| Compound | Space group | Theory | Remark | Estimated least direct gap [eV] |
|---|---|---|---|---|
| Sr2SmWO6 | Pm | ML-r2SCAN+U | 4f levels left out | 1.42 |
| Ge2ZrO6 | P-1 | ML-HSE06 | - | 5.62 |